Estimates, from a fitted model

For each compound: ML-estimated E_g [eV]; ML-estimated zero-frequency dielectric constant; ML-estimated average atomic volume [Å^3]; ML-estimated thermal conductivity [W/m·K]
CaZnGeSe4 is 2.28, 11.6, 25.4, 1.10
NaBiH4I4O2 is 2.21, 9.6, 23.4, 0.62
RhBi2NiO6 is 0.68, 26.9, 12.46, 2.11
Sn3InGd6LiTe14 is 0.71, 32.9, 30.4, 0.62
RuCeBa2O6 is 1.36, 27.1, 14.96, 2.72
Y3.6Rh0.4ZrSe4O4 is 1.00, 19.0, 18.22, 1.43
TaRbH2Se2 is 2.37, 8.0, 22.0, 1.00
Ga0.9Al0.1N is 3.55, 9.8, 11.42, 32.0
Cd0.8Mg0.2Al2S4 is 3.84, 7.9, 22.2, 2.05
Na2SiS3 is 3.76, 7.9, 22.7, 1.56
Cu2GeSe2.13S0.87 is 1.13, 14.1, 20.7, 1.31
ZnAs2S3.8O0.2 is 2.22, 13.0, 22.7, 1.28
CuGa0.91In0.09Se2 is 1.60, 10.6, 22.0, 4.03
Fe1.5Ga0.5AsO4 is 2.16, 10.1, 12.55, 2.25
PtNb2O6 is 1.96, 28.3, 11.72, 5.5
Ba3MgSi3Ag6Se13 is 1.89, 11.7, 25.6, 0.407